Every entry in this file is a machine-learned estimate of what the listed functional would return, not a calculated or measured result. Some random noise has been added.

Q: What is the surrogate HSE06 defect-pair binding energy for one Cu atom in an interstitial position paired with one Cr atom in place of a host Ge atom at nearest-neighbour distance in SiGe (F-43m) (remark: all defects neutral)? A: about 2.4 eV.
For reference, the surrogate r2SCAN segregation energy per atom (most stable interface position minus a position inside the semiconductor) for an interstitial Hf atom placed at the LaCu2 (relaxed from COD 1524225)-on-Ge(110) interface (remark: an idealized interface) is -2.65 eV.
Here the dopant segregation energy for an interstitial Al atom at the boundary between Si(111) and a film of Pt (fcc) (remark: an idealized interface) is given by surrogate r2SCAN as -3.3 eV.
[surrogate r2SCAN] The interface segregation energy (referenced to the dopant inside the semiconductor, negative if the best interface site attracts it) for one B atom in place of a host Si atom at the junction of amorphous TiO2 and Si(001) (remark: an idealized interface; a learned potential made the glass) is about -0.5 eV.
Within the surrogate HSE06 approximation, the pairwise binding energy for Zn substituting for Si with an extra Al atom between lattice sites as its nearest neighbour in SiGe (F-43m) (remark: all defects neutral) takes the value 2.2 eV.
If surrogate r2SCAN is used for TiN(001) in contact with TaN-ended ε-Fe2N-type Ta2N(11-21) across an interface containing 6.9 atoms of O per square nanometre (remark: not checked against measurements), the resulting work of separation (relaxed, with the impurity staying on whichever surface gives the lower energy) is 1.2 J/m².
Here the interfacial work of separation for Si3N4(0001) (β-silicon nitride structure) covered first with H impurities at 9.3e14 cm⁻² and then with Pd(001) (remark: this method failed its lab check) is given by surrogate r2SCAN+rVV10 as 1.8 J/m².
Within the surrogate r2SCAN+rVV10 approximation, the work of separation after relaxation for the Cu(111)-on-YF3(010) (β-YF3 structure) interface carrying a sheet density of 1.1e15 Ti atoms per cm² (remark: this method failed a lab check: a work of adhesion's change between two substrates) takes the value 1.4 J/m2.
For reference, the surrogate r2SCAN segregation energy (minimum dopant energy over interface sites minus its energy within the semiconductor) for YIn3 on Si(110) with the Co_i defect at the interface (remark: an idealized interface) is about -1.7 eV.
The surrogate HSE06 number for the pair stabilization energy (energy saved by combining two neutral defects into a neutral complex) of Sb on the Ge sublattice with the As_Si substitutional defect as its nearest neighbour in SiGe (F-43m) is 0.66 eV.
Density functional theory with surrogate r2SCAN puts the relaxed adhesion energy (work per area to split the interface, minimized over which surface keeps the impurity) for the Pd(001)/delafossite-type PtCoO2(11-20) stack with 6.9 atoms/nm² of Mn between the layers (remark: not checked against measurements) at 2.81 J/m2.
Using surrogate r2SCAN+rVV10, we find that the work of separation for the Sn(100)/Al-ended V2AlC(0001) (211 MAX structure) interface with an amount of Si equivalent to 0.25 ML (remark: this method has passed no lab check, and failed one on pairs that react) is about 1.5 J/m2.
Estimated interfacial work of separation for Al-ended Ti2AlN(0001) (211 MAX structure) covered first with Cl at a coverage of 2/3 ML and then with Pb(001) (remark: this method has passed no lab check, and failed one on pairs that react) (surrogate r2SCAN+rVV10): 0.5 J/m².
Surrogate r2SCAN segregation energy per atom (most stable interface position minus a position inside the semiconductor) for substitutional Se on the Si site at the interface of Er5Si3 on Si(111) (remark: an idealized interface): -3.86 eV.
Density functional theory with surrogate HSE06 puts the complex binding energy (sum of the two neutral formation energies minus that of the neutral pair) for germanium containing interstitial Pt and an extra Fe atom between lattice sites as nearest neighbours at about 1.02 eV.
